Machine-learning estimates for possibly hypothetical materials:

When the (001) surface of K2Te3 (Pnma) (from the bulk band edges) is calculated with ML-r2SCAN, the ionization energy is 3.94 eV.
When amorphous Ga22Te51Se27 is calculated with ML-r²SCAN+rVV10 (remark: a learned potential made the glass), the density is 5.24 g/cm³.
We ran an ML model of a dielectric-dependent hybrid + SOC on the Sr0.5Pb0.5Zr0.75Hf0.25O3/SrHfO3 interface grown on YInO3(001) (remark: this method failed a lab check) and found that its electron barrier from the first layer into the second is 1.02 eV.
When vanadium incorporated on the niobium sublattice in cubic double perovskite strontium aluminum niobate is calculated with ML-HSE06 (remark: further charges may be stable), the transition level above valence band (+1/0) is 0.58 eV.
We ran ML-r²SCAN+rVV10 on a film of Os(0001) on SrSiO3(11-1) (remark: this method failed a lab check) and found that its work of separation is 0.83 J/m².
When Al0.6875Ga0.3125As0.3125P0.6875/In0.125Ga0.875As on InAs(110) is calculated with ML-HSE06 + SOC (remark: this method failed a lab check), the hole barrier from the first layer into the second is -0.41 eV.
We ran ML-r2SCAN on crystalline Tc3Pt deposited on a-ZrO2, with 2 O/nm² at the interface (remark: a learned potential made the glass) and found that its unrelaxed work of separation is 2.42 J/m².
We ran ML-r2SCAN on BeCd3Si4P8 (I-42d) and found that its electron effective mass is 0.46 electron masses.